Surrogate-model predictions

Formula, Method, Remark, Interface separation energy [J m-2]
cubic NiSi2 (111) on a cubic CaF2 (111) substrate, ML-r2SCAN+rVV10, this method failed a lab check: work of separation, 0.37